# Values estimated by a neural network (not simulated directly)

| crystal | symmetry | theory | maximum phonon frequency [1/cm] |
|---|---|---|---|
| Sr-Al-Ga-Ag compound SrAlGa2Ag2 | P1, no. 1 | ML-r²SCAN | 292 |
| CaIn4SnS8 | R3m | ML-r2SCAN+rVV10 | 337 |
| Cs3Ga2(AsO4)3 | Cm | ML-r²SCAN | 945 |
| Ba8Li2Ru2O13 (barium lithium ruthenium oxide) | C2/m, no. 12 | ML-r2SCAN+U | 666 |
| Mn7Al3Co10 | P63/mmc | ML-r²SCAN | 380 |
| AsOF3 | P-1, no. 2 | ML-r2SCAN+rVV10 | 972 |
| ordered Zr0.75Ti0.25Si0.75Sn0.25O4 | P1, no. 1 | ML-r²SCAN | 1074 |
| Cr2O5 (chromium oxide) | P-1, no. 2 | ML-r2SCAN+U | 1094 |